Approximate values from a learned model for materials that may not exist:

* cubic Ca2Ge (dicalcium germanide) (Fm-3m, No. 225), (110)-oriented surface, from the bulk band edges: ML-HSE ionization potential 3.51 eV